compound; symmetry; case; method; remark; result
ordered GaTe0.25Se0.75; Cm, monoclinic; carriers: holes; ML-HSE06 with spin-orbit coupling where it matters, averaged at 300 K, over all directions; -; average hole effective mass (HSE06) 0.4 mₑ
PtCu3Au; P6_3/mcm, hexagonal; -; ML-r²SCAN; -; G 53 GPa
SrAl6O4N4; C2/c, monoclinic; temperature: 300; ML-r²SCAN; -; direction-averaged phonon thermal conductivity of the isotopically pure crystal at 300 K from the Boltzmann transport equation with r2SCAN 8 W/mK
V3Rh on BAs(001); -; -; ML-r²SCAN; -; interface energy E_int 1.2 J m-2
non-crystalline Ti-Ga-Si-O (cation ratio Ti:Ga:Si = 60:23:17); -; -; ML-r2SCAN+rVV10; a learned potential made the glass; elastic modulus 103 GPa
TiAl2 on a Cd2SeTe (001) substrate; -; -; ML-r²SCAN; -; interface energy E_int 0.7 J m-2
Ti3Al (10-10) deposited on CaMg2Bi2 (10-11); -; -; ML-r2SCAN+rVV10; this method failed a lab check; work per unit area to separate the interface into two free surfaces 1.7 J m-2
non-crystalline Al-P-Si-O (cation ratio Al:P:Si = 72:21:7); -; -; ML-r2SCAN+rVV10; a learned potential made the glass; formation energy relative to the pure elements -3.0 eV per atom
LaIr2 on a Ga2AsP (001) substrate; -; -; ML-r²SCAN; -; interface energy E_int 0.1 J m-2
Y4MnIn; C2/m; -; ML-r²SCAN; -; enthalpy of formation -0.2 eV per atom
Ag1 In5 Se8; P-42m; Ag-site Tb; ML-r2SCAN+rVV10 with HSE06 band edges; "further charges may be stable; 4f levels left out"; E(0/+) - E_VBM 1.2 eV
Sr5Pa2Ta2O15; Iba2; F on O's site; ML-DD-RSH-CAM; further charges may be stable; E(0/+) - E_VBM 4.9 eV
Ti3V12Fe10AgRu2; Immm, orthorhombic; -; ML-r²SCAN; -; enthalpy of formation -0.1 eV per atom
Li2PdF4; C2/m, monoclinic; -; ML-HSE; -; predicted electronic band gap 3.6 eV
aluminum (Al); -; Sn at infinite dilution; ML-r²SCAN; -; heat of solution with respect to the pure elemental solute 1.1 eV
La2Si2O7 (001) on top of PbO (100); -; -; ML-r2SCAN+rVV10 with HSE06 band edges; -; valence band offset ΔEv (positive if lower in PbO) -1.9 eV
non-crystalline ZTO (Sn:Zn = 85:15); -; -; ML-r²SCAN; a learned potential made the glass; ε(0) 15
Ir2Si on a CdSe (0001) substrate; -; -; ML-r²SCAN; -; interface energy E_int 1.2 J m-2
SrCaGe (001) on top of KErTe2 (10-14); -; -; ML-r2SCAN+rVV10 with HSE06 band edges; 4f levels left out; valence band offset ΔEv (positive if lower in KErTe2) 1.3 eV
NaAg5Br2Cl4; Amm2, orthorhombic; -; ML-r2SCAN+rVV10; -; conduction-band effective mass 0.3 mₑ
NbC (110) (rock salt structure) covered by Na (110); -; -; ML-r2SCAN+rVV10; this method failed a lab check; reversible work per unit area to separate the interface into two free surfaces 1.7 J m-2
Zn0.25Mg0.75S/In0.1875Al0.8125P0.875Sb0.125 on Ge(110); -; -; ML-HSE06 + SOC; this method failed a lab check; conduction band offset ΔEc (positive if lower in Zn0.25Mg0.75S) -0.3 eV
amorphous As21Ta48Ge31; -; -; ML-r2SCAN+rVV10; a learned potential made the glass; elastic modulus 118 GPa
LaZn3As3; R-3; -; ML-r2SCAN+rVV10; without LO-TO splitting; top zone-centre optical mode 223 cm^-1